Estimates, from a fitted model

Columns: ML-estimated energy gap [eV]; ML-estimated coefficient of linear thermal expansion [10⁻⁶/K]
K3Na0.7Tl0.3O2 is 2.55 27.8
P2_1/c LiGa0.95Al0.05Cl4 is 5.97 26.7
La2Nb2IO9 is 3.73 9.8
In0.53Ga0.37Al0.1As0.85P0.15 is 1.13 6.2
K2Nb2Se6 is 0.78 24.0
PSI is 2.31 25.6
InSb0.73P0.27 is 0.27 5.3
BaV2P2O11 is 2.46 9.8